Estimates from a network trained on simulations for possibly hypothetical materials

Crystal & Method & Remark & Threshold shift [V] \\
\hline
stack with a mixed oxide of barium (50%) and bismuth (50%) between amorphous SiO2 and amorphous HfO2 & ML-r2SCAN meta-GGA & a learned potential made the glass; this method failed a lab check; the HfO2 is largely crystalline & -1.16 \\
amorphous SiO2/HfO2 with an oxide layer of 75% Li and 25% B & ML-r2SCAN meta-GGA & a learned potential made the glass; this method failed a lab check; the HfO2 is largely crystalline & -0.81 \\
amorphous SiO2/HfO2 with an oxide layer of 75% Zr and 25% Pm & ML-r2SCAN meta-GGA & a learned potential made the glass; this method failed a lab check; the HfO2 is largely crystalline & -0.21 \\
stack with a mixed oxide of cerium (75%) and promethium (25%) between amorphous SiO2 and amorphous HfO2 & ML-r2SCAN meta-GGA & a learned potential made the glass; this method failed a lab check; the HfO2 is largely crystalline & -0.49 \\
stack with a mixed oxide of lanthanum (50%) and strontium (50%) between amorphous SiO2 and amorphous HfO2 at a coverage of 10.9×10¹⁴ cations/cm² & ML-r2SCAN meta-GGA & a learned potential made the glass; this method failed a lab check; the HfO2 is largely crystalline & -0.96 \\
amorphous SiO2/HfO2 with an oxide layer of 50% Sc and 50% B & ML-r2SCAN meta-GGA & a learned potential made the glass; this method failed a lab check; the HfO2 is largely crystalline & -0.17 \\
stack with a mixed oxide of barium (75%) and protactinium (25%) between amorphous SiO2 and amorphous HfO2 & ML-r2SCAN meta-GGA & a learned potential made the glass; this method failed a lab check; the HfO2 is largely crystalline & -1.04 \\
stack with a mixed oxide of radium (75%) and europium (25%) between amorphous SiO2 and amorphous HfO2 & ML-r2SCAN meta-GGA & a learned potential made the glass; this method failed a lab check; the HfO2 is largely crystalline & -1.04 \\
stack with a mixed oxide of beryllium (75%) and samarium (25%) between amorphous SiO2 and amorphous HfO2 & ML-r2SCAN meta-GGA & a learned potential made the glass; this method failed a lab check; the HfO2 is largely crystalline & -0.11 \\
amorphous SiO2/HfO2 with an oxide layer of W & ML-r2SCAN meta-GGA & a learned potential made the glass; this method failed a lab check; the HfO2 is largely crystalline & -0.22 \\
stack with a mixed oxide of lutetium (50%) and dysprosium (50%) between amorphous SiO2 and amorphous HfO2 & ML-r2SCAN meta-GGA & a learned potential made the glass; this method failed a lab check; the HfO2 is largely crystalline & -0.31 \\
a-SiO2/a-HfO2 interface with GeO_x interlayer (Ge dose 3.6×10¹⁴ cm⁻²) & ML-r2SCAN meta-GGA & a learned potential made the glass; this method failed a lab check; the HfO2 is largely crystalline & -0.06 \\
amorphous SiO2/HfO2 with an oxide layer of 75% Be and 25% Y & ML-r2SCAN meta-GGA & a learned potential made the glass; this method failed a lab check; the HfO2 is largely crystalline & -0.07 \\
a-SiO2/a-HfO2 interface with PtO_x interlayer (Pt dose 3.6×10¹⁴ cm⁻²) & ML-r2SCAN meta-GGA & a learned potential made the glass; this method failed a lab check; the HfO2 is largely crystalline & -0.38 \\
stack with a mixed oxide of aluminum (50%) and technetium (50%) between amorphous SiO2 and amorphous HfO2 & ML-r2SCAN meta-GGA & a learned potential made the glass; this method failed a lab check; the HfO2 is largely crystalline & -0.04 \\
stack with a mixed oxide of praseodymium (75%) and technetium (25%) between amorphous SiO2 and amorphous HfO2 & ML-r2SCAN meta-GGA & a learned potential made the glass; this method failed a lab check; the HfO2 is largely crystalline & -0.49 \\